Machine-learning estimates, not calculations

According to ML-predicted hybrid DFT (HSE06), a Nᵢ-Naᵢ pair in monoclinic HfO₂ (remark: shallow levels aren't counted) has a (0/2-) transition level above the valence band of 3.47 eV.
According to surrogate hybrid DFT (HSE06), an O_F-Cᵢ pair in Ca1 F2 (Fm3̄m) (remark: shallow levels aren't counted) has a (3+/+) transition level above the valence band of 3.44 eV.
According to ML-hybrid DFT (HSE06), a Sc_Si-Siᵢ pair in Si (remark: shallow levels aren't counted) has a (2+/+) double donor level above the valence band of 0.07 eV.
According to surrogate hybrid DFT (HSE06), a B_Al-Zn_Al pair in sapphire (Al₂O₃) (remark: shallow levels aren't counted) has a (+/0) donor level above the valence band of 0.77 eV.
At the estimated hybrid DFT (HSE06) level, Hf on Mg's site next to La on Mg's site in MgO (Fm-3m) (remark: shallow levels aren't counted) shows a (+/0) donor level above the valence band of 6.26 eV.
According to estimated hybrid DFT (HSE06), a Ga_Si-Na_Si pair in N2 O1 Si2 (Cmc2₁) (remark: shallow levels aren't counted) has a (0/-) acceptor level above the valence band of 1.45 eV.
According to estimated hybrid DFT (HSE06), an O_Sb-Y_Ga pair in Ga1 Sb1 (remark: shallow levels aren't counted) has a (0/-) acceptor level above the valence band of 0.38 eV.
At the estimated hybrid DFT (HSE06) level, a Mg_Hf-Ni_Si pair in Hf1 O4 Si1 (I4₁/amd) (remark: shallow levels aren't counted) shows a (+/0) donor level above the valence band of 0.41 eV.
At the ML-predicted hybrid DFT (HSE06) level, a B_Si-Beᵢ pair in beta-Si₃N₄ (P6₃/m) (remark: shallow levels aren't counted) shows a (+/-) transition level above the valence band of 4.23 eV.
At the ML-hybrid DFT (HSE06) level, Se on C's site next to a vacancy of C in C (Fd-3m) (remark: shallow levels aren't counted) shows a (0/-) acceptor level above the valence band of 3.37 eV.
According to surrogate hybrid DFT (HSE06), a Cd_Si-Fᵢ pair in 4H-SiC (remark: shallow levels aren't counted) has a (0/-) acceptor level above the valence band of 1.18 eV.
According to ML-estimated hybrid DFT (HSE06), a Cu_Ga-S_O pair in β-Ga₂O₃ (remark: shallow levels aren't counted) has a (5+/4+) transition level above the valence band of 0.75 eV.
At the estimated hybrid DFT (HSE06) level, a Cl_O-Nᵢ pair in O1 Zn1 (remark: shallow levels aren't counted) shows a (2+/+) double donor level above the valence band of 0.42 eV.
According to ML-estimated hybrid DFT (HSE06), a Li_Be-Ti_Be pair in wurtzite BeO (P6₃mc) (remark: shallow levels aren't counted) has a (+/0) donor level above the valence band of 4.6 eV.
According to ML-hybrid DFT (HSE06), a C_O-Se_O pair in alpha-quartz SiO₂ (remark: shallow levels aren't counted) has a (+/0) donor level above the valence band of 2.88 eV.
According to surrogate hybrid DFT (HSE06), a Be_Si-Zr_O pair in O4 Si1 Zr1 (I4₁/amd) (remark: shallow levels aren't counted) has a (0/-) acceptor level above the valence band of 4.94 eV.
At the ML-estimated hybrid DFT (HSE06) level, interstitial H next to interstitial Ni in zinc-blende ZnSe (F-43m) (remark: shallow levels aren't counted) shows a (+/-) transition level above the valence band of 1.66 eV.
According to surrogate hybrid DFT (HSE06), a B_La-V_O pair in hexagonal La₂O₃ (P3̄m1) (remark: shallow levels aren't counted) has a (+/0) donor level above the valence band of 4.24 eV.
At the ML-estimated hybrid DFT (HSE06) level, W on B's site next to interstitial K in h-BN (P63/mmc) (remark: shallow levels aren't counted) shows a (2+/+) double donor level above the valence band of 2.47 eV.
At the surrogate hybrid DFT (HSE06) level, a P_Ge-Nᵢ pair in Ge (remark: shallow levels aren't counted) shows a (+/0) donor level above the valence band of 0.05 eV.
At the ML-hybrid DFT (HSE06) level, a Re_Ga-S_P pair in Ga1 P1 (remark: shallow levels aren't counted) shows a (+/0) donor level above the valence band of 1.39 eV.
At the ML-estimated hybrid DFT (HSE06) level, Ba on Ga's site next to N on As's site in zinc-blende GaAs (F-43m) (remark: shallow levels aren't counted) shows a (0/-) acceptor level above the valence band of 0.33 eV.
At the ML-hybrid DFT (HSE06) level, a Mg_Al-Feᵢ pair in Al1 N1 (remark: shallow levels aren't counted) shows a (0/-) acceptor level above the valence band of 4.08 eV.
At the surrogate hybrid DFT (HSE06) level, a N_S-Niᵢ pair in zinc blende ZnS (remark: shallow levels aren't counted) shows a (0/-) acceptor level above the valence band of 2.01 eV.